formula & space group & case & functional & remark & result \\
\hline
crystalline ReZr deposited on amorphous hafnium oxide, with 2 O/nm² at the interface & - & - & ML-r2SCAN & a learned potential made the glass & unrelaxed work of separation 3.99 J/m2 \\
KAsO2(SeO4)·3H2O & P21 & - & ML-r2SCAN & - & effective mass of holes 24.6 m₀ \\
a-Ge–Te–Se (4 at.% Ge, 75 at.% Te and 21 at.% Se) & - & - & ML-r²SCAN+rVV10 & a learned potential made the glass & elastic modulus (E) 18.0 GPa \\
Cu$_2$SrGeSb$_2$S$_4$O$_2$ & P-1, No. 2 & point defect N$_\text{O}$ & ML-HSE06 & further charges may be stable & (0/-) acceptor level above the valence band 0.15 eV \\
Rb$_2$HgO$_2$(001) [I4/mmm]/InGaP$_2$(112) [P-4m2] [zincblende (110)] interface & - & - & ML-r²SCAN+rVV10 with HSE06 band edges & - & VBO (Rb$_2$HgO$_2$ relative to InGaP$_2$) 0.87 eV \\
ordered Sr$_{0.5}$Ca$_{0.5}$O & I4$_1$/amd, No. 141 & point defect La$_\text{Ca}$, growth conditions most conducive to defect formation & ML-r²SCAN with HSE06 band edges & further charges may be stable & formation energy (E$_F$ = E$_g$/2) -1.58 eV \\
Cd$_3$Mg$_2$TeS$_4$ & I-4m2, No. 119 & point defect V$_\text{Te}$ & ML-HSE06 & further charges may be stable & (0/-) acceptor level above the valence band 1.36 eV \\
ZnHf$_2$B$_2$ & P-6m2, No. 187 & neutral point defect V$_\text{B}$, B-rich chemical potentials & ML-r2SCAN & - & formation energy 2.83 eV \\